amorphous Ge7Si10Te71Se12 | ML-r2SCAN with HSE06's shift (remark: a learned potential made the glass; this method failed a lab check) | predicted Tauc gap 0.72 eV
LuTaGe (lutetium tantalum germanide) (space group P4/nmm) | ML-r²SCAN | bulk modulus 122 GPa
ordered CaTe0.25S0.75 (space group P-43m), S_Ca center | ML-r2SCAN+rVV10 with HSE06 band edges (remark: further charges may be stable) | transition level above valence band (+1/0) 0.82 eV
intermetallic Pd6CuMg2 (space group R3m) | ML-r²SCAN | bulk modulus 144 GPa